# Predictions of a model fitted to DFT for possibly hypothetical materials

When monoclinic Ba2As2Te5 [P21, monoclinic] is calculated with ML-r2SCAN + spin-orbit coupling, the r2SCAN Eg w/ SOC is 0.48 eV.

We ran ML-r2SCAN + spin-orbit coupling on Si5P6H14 [I213] and found that its r2SCAN Eg w/ SOC is 3.96 eV.

We ran ML-r2SCAN + spin-orbit coupling on BiBBr4 [C2/m] and found that its r2SCAN Eg w/ SOC is 1.70 eV.

When tetragonal cesium strontium nickel fluoride Cs3SrNiF7 [I4/mmm, tetragonal] is calculated with ML-r2SCAN + spin-orbit coupling, the r2SCAN Eg w/ SOC is 4.09 eV.

We ran ML-r2SCAN + spin-orbit coupling on In4SnS7 [Pmn21] and found that its r2SCAN Eg w/ SOC is 2.18 eV.

We ran ML-r2SCAN + spin-orbit coupling on Cu2H7Rh3C3Br3N [P63mc] and found that its r2SCAN Eg w/ SOC is 0.84 eV.

We ran ML-r2SCAN + spin-orbit coupling on triclinic strontium yttrium bismuth oxide Sr2YBiO6 [P1, triclinic] and found that its r2SCAN Eg w/ SOC is 2.54 eV.

We ran ML-r2SCAN + spin-orbit coupling on SrHfN2 [P4/nmm] and found that its r2SCAN Eg w/ SOC is 1.81 eV.

When K6ZnAs2Te [R-3m] is calculated with ML-r2SCAN + spin-orbit coupling, the r2SCAN Eg w/ SOC is 1.18 eV.

When orthorhombic tin bismuth copper sulfide SnBiCuS3 [Cmcm, orthorhombic] is calculated with ML-r2SCAN + spin-orbit coupling, the r2SCAN Eg w/ SOC is 0.47 eV.

We ran ML-r2SCAN + spin-orbit coupling on RuSbAs [Pmn21] and found that its r2SCAN Eg w/ SOC is 0.35 eV.

When orthorhombic RbBe(SO4)F [Pnma, orthorhombic] is calculated with ML-r2SCAN + spin-orbit coupling, the r2SCAN Eg w/ SOC is 7.05 eV.

When Rb2Ce2HfS6 [C2/m] is calculated with ML-r2SCAN + spin-orbit coupling, the r2SCAN Eg w/ SOC is 0.63 eV.

We ran ML-r2SCAN + spin-orbit coupling on Cs5CrGe16H8 [P3m1] and found that its r2SCAN Eg w/ SOC is 0.69 eV.

When monoclinic IrAsTe [P21/c, monoclinic] is calculated with ML-r2SCAN + spin-orbit coupling, the r2SCAN Eg w/ SOC is 0.64 eV.

When triclinic AgGe3H4SNO [P-1, triclinic] is calculated with ML-r2SCAN + spin-orbit coupling, the r2SCAN Eg w/ SOC is 1.82 eV.

When triclinic C14H10O2N4 [P-1, triclinic] is calculated with ML-r2SCAN + spin-orbit coupling, the r2SCAN Eg w/ SOC is 2.57 eV.

When trigonal Ba3Sr2Zr2NpO12 [P-3m1, trigonal] is calculated with ML-r2SCAN + spin-orbit coupling, the r2SCAN Eg w/ SOC is 1.80 eV.

When triclinic rubidium niobium selenide Rb2NbSe3 [P-1, triclinic] is calculated with ML-r2SCAN + spin-orbit coupling, the r2SCAN Eg w/ SOC is 1.13 eV.

When monoclinic Rb6IO2Cl3 [C2/m, monoclinic] is calculated with ML-r2SCAN + spin-orbit coupling, the r2SCAN Eg w/ SOC is 2.02 eV.

When tetragonal cesium strontium tin sulfide Cs2SrSnS4 [I-4, tetragonal] is calculated with ML-r2SCAN + spin-orbit coupling, the r2SCAN Eg w/ SOC is 3.07 eV.

When Ca3Be2ZrSi2As6O20 [P-3c1] is calculated with ML-r2SCAN + spin-orbit coupling, the r2SCAN Eg w/ SOC is 4.08 eV.

We ran ML-r2SCAN + spin-orbit coupling on orthorhombic NaAg2Br2Cl [Cmc21, orthorhombic] and found that its r2SCAN Eg w/ SOC is 2.24 eV.

When CaB2O4 [Pbcn] is calculated with ML-r2SCAN + spin-orbit coupling, the r2SCAN Eg w/ SOC is 6.05 eV.